| crystal | symmetry | case | functional | surface energy per unit area [J/m2] |
|---|---|---|---|---|
| Zr3Re3OsB2 | P4322 | (102) surface | ML-r2SCAN | 2.98 |
| Co₁₃Fe₂ | P-1, no. 2 | (1-21) surface plane | ML-r2SCAN | 2.42 |
| NbO2 | P21/c | (11-1) surface | ML-r2SCAN | 1.19 |
| SrCo₅ | P6/mmm, no. 191 | (10-10) surface plane | ML-r2SCAN | 1.24 |